Neural-network predictions for possibly hypothetical materials:

[ML-r2SCAN+rVV10] triclinic K3NaBi2Te5 (space group P1), (010) surface plane: VBM depth below vacuum = 4.51 eV